Neural-network predictions for real and hypothetical materials (not calculations).

- SrHg2O3 (space group Cmmm): ML-PBEsol+U low-frequency dielectric constant 12.1
- V2CaO6 (space group P2_1/c, #14): ML-r2SCAN meta-GGA low-frequency dielectric constant 31.1
- InxAl1−xP (x = 0.625)/In0.3125Al0.25Ga0.4375As0.75Sb0.25 on GaSb(001): ML-HSE06 + spin-orbit coupling (remark: this method failed a lab check) conduction-band edge of In0.3125Al0.25Ga0.4375As0.75Sb0.25 above that of In0.625Al0.375P -0.38 eV
- YPuP4(10-12) (space group P6/mmm, #191): ML-r2SCAN meta-GGA E_ads(H) from r2SCAN -0.36 eV